Output of a DFT surrogate for materials that may not exist.

Ta<sub>4</sub>BeNb<sub>2</sub>B<sub>8</sub> [P2] was studied in ML-r²SCAN, where its energy of formation equals -0.81 eV/atom.
Within ML-HSE06+SOC, MgTe/Hg0.625Zn0.375Te on Hg0.625Mg0.375Te(001) (remark: this method failed a lab check) is found to have a hole barrier from the first layer into the second of -1.04 eV.
amorphous Al0.6La0.4O1.29N0.14 on GaN was studied in ML-r2SCAN with hybrid band edges (remark: a learned potential made the glass; this method failed a lab check), where its electron barrier equals 1.99 eV.
Within an ML model of the study of adsorption in HSE06 (starting from r2SCAN's structures), Er<sub>2</sub>CTe (0001) [P6<sub>3</sub>/mmc] is found to have an adsorption energy of H by HSE06 of -1.05 eV.
Within ML-r²SCAN, the (21-31) surface of Ag3In [Pm-3m] is found to have a work function of 4.30 eV.
P-4m2 Ga2AsP(112) [zincblende (110)] on Pnma GeSe(100) was studied in ML-r2SCAN+rVV10 with HSE06 band edges, where its valence offset (film less substrate) equals -0.07 eV.
An isolated P impurity in beta-Ti was studied in ML-r²SCAN, where its heat of solution from its element equals -2.01 eV.
Within ML-r2SCAN+rVV10, Li<sub>3</sub>Al<sub>3</sub>Si<sub>2</sub>PdS<sub>12</sub> [I222] is found to have a bulk modulus of 33.3 GPa.
C<sub>12</sub>H<sub>8</sub>Ag<sub>2</sub>SrN<sub>8</sub> (112) [C2/c] (from the bulk band edges) was studied in ML-HSE, where its ionization energy equals 6.44 eV.
Within ML-r²SCAN, the amorphous ZrO<sub>2</sub>/crystalline Ru<sub>3</sub>Al interface, interfacial oxygen 7 nm⁻² (remark: a learned potential made the glass; this method failed a lab check) is found to have an effective work function of 4.77 eV.
melt-quenched amorphous (SiO<sub>2</sub>)<sub>0.667</sub>(Ga<sub>2</sub>O<sub>3</sub>)<sub>0.26</sub>(Sc<sub>2</sub>O<sub>3</sub>)<sub>0.073</sub> was studied in ML-r2SCAN with HSE06's shift (remark: a learned potential made the glass; this method failed a lab check), where its predicted Tauc gap equals 5.14 eV.
Within ML-HSE06 on a learned potential's paths, O migration by the vacancy mechanism in ZnMoO4 [P2/c] (charge: -2, path: the easiest) is found to have a migration barrier of 0.94 eV.
Within ML-r2SCAN+rVV10, Cs<sub>3</sub>GaSI<sub>4</sub> (10-1) [P2] is found to have an ionization energy of 5.26 eV.
GaMoCl<sub>6</sub> [R-3] was studied in ML-r2SCAN+U and HSE06, where its static permittivity equals 6.10.
NbV<sub>2</sub>PO<sub>10</sub> [P2] was studied in ML-r²SCAN, where its electronic permittivity equals 4.53.
Within ML-r²SCAN, SrCaTh<sub>4</sub>Zr<sub>4</sub>N<sub>12</sub> (011) [C222<sub>1</sub>] is found to have an ionization energy of 3.68 eV.
Within ML-r²SCAN, a PtAl<sub>2</sub>/AlGaN<sub>2</sub> (000-1) Schottky junction is found to have an interface energy of 1.24 J/m².
Within ML-r²SCAN, H9C9N2O3 [P21] is found to have an electronic permittivity by r2SCAN of 2.95.
Within ML-r2SCAN with HSE06 band edges, Ni<sub>Br</sub> in SrBiO<sub>2</sub>Br [Cmcm] (remark: further charges may be stable) is found to have a transition level above valence band (0/-1) of 2.83 eV.
Within ML-HSE, Se<sub>7</sub>S<sub>6</sub> [R-3m] is found to have a predicted band gap of 2.22 eV.
Within ML-r²SCAN, crystalline Zr3MoC4 on amorphous ZrO2 with 2 O/nm² between them (remark: a learned potential made the glass; this method failed a lab check) is found to have an effective work function of 3.59 eV.
Within ML-r²SCAN, Co<sub>5</sub>Ga<sub>2</sub>C (041) [Pbam] is found to have an adsorption energy of H2O by r2SCAN of -0.63 eV.
NiS (11-20)/rhombohedral GeTe (11-20) was studied in ML-r2SCAN+rVV10 (remark: this method failed a lab check), where its work of separation equals 0.71 J/m².
a NiZn/AlGaN<sub>2</sub> (000-1) Schottky junction was studied in ML-r2SCAN with HSE06 band edges (remark: this method failed a lab check), where its electron barrier equals 2.40 eV.
Within ML-HSE, MgCr<sub>2</sub>O<sub>7</sub> [R-3m] (remark: without LO-TO splitting) is found to have a top optical phonon of 1102 cm-1.
Within ML-r2SCAN+rVV10, In (110)/Ta<sub>3</sub>N<sub>5</sub> (001) (remark: this method failed a lab check) is found to have a work of separation of 1.18 J/m².
the interface of β-Ga<sub>2</sub>O<sub>3</sub> with β-AlGaO<sub>3</sub>, pseudomorphic on β-Al<sub>1.25</sub>Ga<sub>0.75</sub>O<sub>3</sub>(010) was studied in an ML model of a dielectric-dependent hybrid+SOC (remark: this method failed a lab check), where its hole barrier from the first layer into the second equals 0.02 eV.
Within ML-r²SCAN, KEuBeF₆ [P2₁/m, monoclinic] (remark: without LO-TO splitting) is found to have a top optical phonon of 870 cm-1.
Within ML-r²SCAN, a Ta<sub>3</sub>B<sub>4</sub>/6H-SiC (000-1) Schottky junction is found to have an interface energy of 2.20 J/m².
N<sub>10</sub>H<sub>11</sub>ClO<sub>2</sub> [P-1] was studied in ML-r2SCAN+rVV10, where its mean electron mass equals 7.5 m_e.
Within ML-HSE, N<sub>Ga</sub> in Ga<sub>2</sub>SbP [P-4m2] (remark: further charges may be stable) is found to have a transition level above valence band (+1/0) of 0.10 eV.
Within ML-r2SCAN+rVV10 with HSE06 band edges, I4/mmm WSi2(110) on Fm-3m CaO(100) (remark: this method failed a lab check) is found to have an electron barrier of 2.16 eV.